Learned estimates of DFT results for real and hypothetical materials (not simulated directly).

[ML-r2SCAN] Ca16S7 in I-43m, (111) surface: Ead of O using r²SCAN = -3.42 eV
[ML-RPBE] ZrTi2S in Cmcm, (100) surface: ΔE_ads(OOH) at the RPBE level = 1.60 eV
[an ML model of the study of adsorption in HSE06 (starting from r²SCAN+rVV10's structures)] SnBe2SiN4 in #10, (001) surface plane: hybrid-DFT (HSE06) adsorption energy for *O = 2.01 eV
[ML-RPBE] NiCu47Ge6 in P-6, (20-21) surface: DFT (RPBE) adsorption energy for N* = 0.81 eV
[an ML model of the study of adsorption in HSE06 (starting from r²SCAN+rVV10's structures)] Ag2BeSnSe4 in Pc, (010) surface: hybrid-DFT (HSE06) adsorption energy for *O = 1.60 eV
[an ML model of the study of adsorption in HSE06+D4 (starting from r²SCAN's structures)] La6ZnGa5 in Immm, (101) surface: HSE06-D4 Ead of H = -0.78 eV
[an ML model of the study of adsorption in HSE06 (starting from r²SCAN's structures)] Ti4SiN3 in #194, (10-10) surface plane: hybrid-DFT (HSE06) adsorption energy for *O = -1.50 eV
[ML-RPBE] GaRh3Y2 in #166, (11-20) surface plane: ΔE_ads(OH) at the RPBE level = -1.40 eV
[ML-RPBE] Mn2LaO5 in #55, (100) surface plane: DFT (RPBE) adsorption energy for H* = -0.50 eV
[ML-RPBE] Ba2SiGeBi2 in #1, (20-1) surface plane: DFT (RPBE) adsorption energy for N* = 0.10 eV
[ML-RPBE] AmPa2O6 in #164, (10-11) surface plane: ΔE_ads(CH3) at the RPBE level = 0.72 eV
[ML-RPBE] Cu3B7Pd2Au15 in #187, (10-11) surface plane: DFT (RPBE) adsorption energy for H* = -0.16 eV
[an ML model of the study of adsorption in HSE06+D4 (starting from r²SCAN's structures)] Pb8Ni21In3 in #2, (010) surface plane: HSE06-D4 Ead of O = 1.59 eV
[ML-RPBE] LaScN2 in #123, (110) surface plane: DFT (RPBE) adsorption energy for N* = 0.62 eV
[ML-r2SCAN] Si2P3N3 in #72, (120) surface plane: Ead of N using r²SCAN = -0.04 eV
[ML-RPBE] Sc3TlTe2 in #71, (103) surface plane: DFT (RPBE) adsorption energy for H* = -0.05 eV